Predictions of a model fitted to DFT for possibly hypothetical materials:

When Sn3Co on Al2O3 is calculated with ML-r²SCAN (remark: a learned potential made the glass; this method failed a lab check), the EWF is 4.3 eV. We ran ML-r²SCAN on Fe3Si on HfO2, with 4.5 O/nm² at the interface (remark: a learned potential made the glass; this method failed a lab check) and found that its EWF is 4.7 eV. We ran ML-r²SCAN on W3Ti on ZrO2 (remark: a learned potential made the glass; this method failed a lab check) and found that its EWF is 3.9 eV. When crystalline CoSi on ZrO2, with 2 O/nm² at the interface is calculated with ML-r²SCAN (remark: a learned potential made the glass; this method failed a lab check), the EWF is 4.3 eV. We ran ML-r²SCAN on largely disordered Zr3Rh on ZrO2 (remark: a learned potential made the glass; this method failed a lab check) and found that its EWF is 3.6 eV. We ran ML-r²SCAN on crystalline VAlC2 on ZrO2 (remark: a learned potential made the glass; this method failed a lab check) and found that its EWF is 3.7 eV. When PtTa on amorphous SiO2 is calculated with ML-r²SCAN (remark: a learned potential made the glass; this method failed a lab check), the EWF is 4.3 eV. We ran ML-r²SCAN on crystalline Nb3Ag on HfO2 (remark: a learned potential made the glass; this method failed a lab check) and found that its EWF is 3.8 eV. When crystalline MoRe on ZrO2 is calculated with ML-r²SCAN (remark: a learned potential made the glass; this method failed a lab check), the EWF is 4.1 eV. When crystalline Nb3HfN4 on amorphous ZrO2 is calculated with ML-r²SCAN (remark: a learned potential made the glass; this method failed a lab check), the EWF is 3.6 eV. When crystalline Hf3ZrN4 on ZrO2 is calculated with ML-r²SCAN (remark: a learned potential made the glass; this method failed a lab check), the EWF is 3.5 eV. When HfZr on Al2O3, with 7 O/nm² at the interface is calculated with ML-r²SCAN (remark: a learned potential made the glass; this method failed a lab check), the EWF is 3.5 eV. We ran ML-r²SCAN on crystalline HfTiN2 on ZrO2, with 2 O/nm² at the interface (remark: a learned potential made the glass; this method failed a lab check) and found that its EWF is 3.9 eV. We ran ML-r²SCAN on largely disordered Ru3Sr on amorphous ZrO2 with 7 O/nm² between them (remark: a learned potential made the glass; this method failed a lab check) and found that its EWF is 3.8 eV. We ran ML-r²SCAN on Ti3Cd on HfO2 (remark: a learned potential made the glass; this method failed a lab check) and found that its EWF is 3.6 eV. When NbAu on amorphous ZrO2 is calculated with ML-r²SCAN (remark: a learned potential made the glass; this method failed a lab check), the EWF is 4.2 eV. We ran ML-r²SCAN on Zn3Ni on amorphous HfSiO4 (remark: a learned potential made the glass; this method failed a lab check) and found that its EWF is 4.0 eV. We ran ML-r²SCAN on largely disordered Al3Pt on Al2O3, with 4.5 O/nm² at the interface (remark: a learned potential made the glass; this method failed a lab check) and found that its EWF is 3.6 eV. We ran ML-r²SCAN on Lu3Hf on amorphous ZrO2 (remark: a learned potential made the glass; this method failed a lab check) and found that its EWF is 3.6 eV. When WTa on Al2O3, with 4.5 O/nm² at the interface is calculated with ML-r²SCAN (remark: a learned potential made the glass; this method failed a lab check), the EWF is 4.3 eV. When BaRe on Al2O3 is calculated with ML-r²SCAN (remark: a learned potential made the glass; this method failed a lab check), the EWF is 3.2 eV. When crystalline NiRu on amorphous ZrO2 with 7 O/nm² between them is calculated with ML-r²SCAN (remark: a learned potential made the glass; this method failed a lab check), the EWF is 5.4 eV. When crystalline Hf3SiN4 on Al2O3, with 4.5 O/nm² at the interface is calculated with ML-r²SCAN (remark: a learned potential made the glass; this method failed a lab check), the EWF is 4.0 eV. We ran ML-r²SCAN on NiTl on HfO2, with 2 O/nm² at the interface (remark: a learned potential made the glass; this method failed a lab check) and found that its EWF is 4.4 eV.